Machine-learning estimates (not simulated directly):

Co20Al3B6 [Fm-3m]
functional: ML-DFT-r2SCAN
vibrational energy at 0 K: 53.7 meV per atom

Fr₂KCo₄F₁₅ [P6₃, hexagonal]
functional: ML-r²SCAN+U
vibrational energy at 0 K: 47.0 meV per atom

NiMo2O7 [Pa-3]
functional: ML-r²SCAN+U
vibrational energy at 0 K: 72.1 meV per atom

TaZnGe [Pnma]
functional: ML-DFT-r2SCAN
vibrational energy at 0 K: 29.3 meV per atom

Ra₂Hf₈As₉P₃O₄₈ [R3c, rhombohedral]
functional: ML-DFT-r2SCAN
vibrational energy at 0 K: 78 meV per atom

ordered GaAs₀.₈₇₅Sb₀.₁₂₅ [F4̄3m, cubic]
functional: ML-DFT-r2SCAN
vibrational energy at 0 K: 32.6 meV per atom

Cd2TiGeO6 [P21/c]
functional: ML-DFT-r2SCAN
vibrational energy at 0 K: 63.0 meV per atom

Cu2CdGeSe2S2 [Pmn21]
functional: ML-DFT-r2SCAN
vibrational energy at 0 K: 31.6 meV per atom

PdV3O9 [Cc]
functional: ML-r²SCAN+U
vibrational energy at 0 K: 73.4 meV per atom

ordered MgS₀.₈Se₀.₂ [I4/mmm, tetragonal]
functional: ML-r²SCAN+rVV10
vibrational energy at 0 K: 40.4 meV per atom

Ti₂Ni₂TeWO₁₂ [P3̄1c, trigonal]
functional: ML-r²SCAN+U
vibrational energy at 0 K: 72.5 meV per atom

Ba₃Co₂Si₃O₁₂ [Ia3̄d, cubic]
functional: ML-r²SCAN+U
vibrational energy at 0 K: 76 meV per atom

K2Ca2Hf3Bi5Rh3 [I-4]
functional: ML-DFT-r2SCAN
vibrational energy at 0 K: 21.7 meV per atom

phosphorus(V) fluoride (PF₅) [Pnma, orthorhombic]
functional: ML-r²SCAN+rVV10
vibrational energy at 0 K: 80 meV per atom

Ir₄Co₅ [P2₁/m, monoclinic]
functional: ML-DFT-r2SCAN
vibrational energy at 0 K: 31.6 meV per atom

V₂F₇ [C2/c, monoclinic]
functional: ML-r²SCAN+U
vibrational energy at 0 K: 58.2 meV per atom

Cs₂RbCoF₆ [P1̄, triclinic]
functional: ML-r²SCAN+U
vibrational energy at 0 K: 35.2 meV per atom

GaSiAs [Pmn2₁, orthorhombic]
functional: ML-DFT-r2SCAN
vibrational energy at 0 K: 42.8 meV per atom

AcCoPt2SeO10 [P21]
functional: ML-r²SCAN+U
vibrational energy at 0 K: 74.0 meV per atom

La₂GaGe₃ [Pmm2, orthorhombic]
functional: ML-DFT-r2SCAN
vibrational energy at 0 K: 23.1 meV per atom

SrY₂Be₃GeO₉ [I4̄2m, tetragonal]
functional: ML-DFT-r2SCAN
vibrational energy at 0 K: 82 meV per atom

Fe₃Mo₂O₉ [P1̄, triclinic]
functional: ML-DFT-r2SCAN
vibrational energy at 0 K: 66.4 meV per atom

Sc₇Nb₇Ni₁₆O₄₅ [P4/nmm, tetragonal]
functional: ML-r²SCAN+U
vibrational energy at 0 K: 67.9 meV per atom

CaMg₂Be₂ZnAs₄ [P3̄m1, trigonal]
functional: ML-r²SCAN+rVV10
vibrational energy at 0 K: 41.0 meV per atom